- Zr2VAl3 (No. 194): ML-r2SCAN ε″ (interband, 3 eV) 15.2
- Ca3La (P4/mmm): ML-r2SCAN ε″ (interband, 5 eV) 2.44
- Ag5TaO5 (No. 12): ML-r²SCAN shifted to the HSE06 gap maximum theoretical PV efficiency for a 0.5-micrometer-thick absorber (direct absorption only) 21.3 %
- RbLiMnTe2 (No. 119): ML-r²SCAN+rVV10 electron effective mass in the ab plane 1.42 mₑ